# Values estimated by a neural network for real and hypothetical materials

orthorhombic Pb₂In₃Br₇ [No. 36] | ML-r²SCAN | estimated band-gap energy 2.47 eV
tetragonal Li₃Au₇Al₂ [No. 139] | ML-r²SCAN | estimated band-gap energy 0.00 eV
W11Zn4 [P321] | ML-PBEsol | estimated band-gap energy 0.00 eV
triclinic La₃LuMn₂O₁₀ [No. 1] | ML-r²SCAN | estimated band-gap energy 1.58 eV